Surrogate-model predictions

| crystal | space group | system | theory | result |
|---|---|---|---|---|
| GaN | - | Cr–Sn defect pair (Cr_i–Sn_Ga) | ML-predicted HSE06 | pairing energy for Fermi energy at the valence band edge (isolated defects minus complex) -1.65 eV |
| β-Ga2O3 | C2/m | O–N defect pair (O_i–N_O) | estimated HSE06 | pairing energy for N_O[-] + O_i[0] -> (N_O–O_i)[-] (isolated defects minus complex) 0.58 eV |